These calculated values have been blurred a little, so none is exact.

Going by approximate r2SCAN+rVV10 with HSE06 band edges, the ΔE_c (film relative to the substrate) for I-4 InPS4(100) on Pm-3m SrMnO3(111) should be 3.5 eV.
The entry for interstitial sodium at the interface of Si₀.₅Ge₀.₅ grown on (111)-oriented silicon (1.95×10¹⁴ atoms/cm²) (remark: the alloy is an ordered stand-in) records the approximate HSE06 interfacial segregation energy relative to bulk Si₀.₅Ge₀.₅ as 0.0 eV.
Based on approximate r2SCAN (VASP, on a learned potential's structure, cutoff ev: 450, mesh ang: 32, semicore: True), the ΔE_seg per defect for Mo Σ11(332) GB + S_Mo (loose site) + S_Mo (tight site) is estimated at about -1.90 eV.
The entry for a complex of a Na-for-Zn substitution and a Zn monovacancy in zinc-blende ZnS (F4̄3m, no. 216) (remark: Na_Zn–v_Zn can rearrange into a lower defect) records the approximate HSE06 complex binding energy for E_F at the CBM (energy released on pairing) as about -0.5 eV.
The approximate HSE06 functional places the (+/0) charge transition level below the CBM for a complex of Sn on a lattice site and a C self-interstitial in C (Fd3̄m, no. 227) (remark: Sn_C–C_i(+1) may not be converged; Sn_C–C_i(0) may not be converged) at about 4.07 eV.
For the In-for-Si substitution in layer 2 of a-Ti₀.₅₀Si₀.₅₀/Si interface sample 3 (site 1, NN: 1 Ti + 4 Si), approximate r2SCAN (VASP, relaxed) gives the change in electron barrier height (ΔΦ_B,n) as 0.1 eV.
With approximate r2SCAN+rVV10, the work of separation for actinium oxybromide (001) (P4/nmm) covered by titanium monoboride (001) (Pnma) (remark: this method failed a lab check: work of separation) is 0.62 J/m².
As for Pbam Bi2Al4O9(001) on C2/m As2Te3(001), the work of separation with approximate r2SCAN+rVV10 comes out at about 0.74 J/m².
Turning to zirconium in tantalum at 700 K, the approximate r²SCAN intergranular segregation free energy amounts to -0.60 eV.
Based on approximate HSE06, the partition energy E_part (in In₀.₅Al₀.₅As − in InP) for F as an interstitial at the interface of In0.5Al0.5As on InP(001) (1.43×10¹⁴ per cm²) is estimated at -0.8 eV.
What does approximate r2SCAN+rVV10 with HSE06 band edges give for the ΔE_c (film relative to the substrate) of P-4m2 AlGaAs2(001) [zincblende (100)] on I4/mmm Ba3In2O6(001)? 1.7 eV.
Approximate HSE06 | Ca on Al's site next to a vacancy of N in wurtzite AlN (P63mc) | complex binding energy for E_F at the VBM (energy released on pairing) | 1.7 eV
Note that the approximate r2SCAN (VASP, unrelaxed, k points: 2) ΔE_seg (bulk reference) for the gallium dopant replacing silicon at film site 5, next to 6 Ti and 3 Si atoms, in sample 2 of an amorphous Ti₀.₅₀Si₀.₅₀ contact to silicon is -0.3 eV.
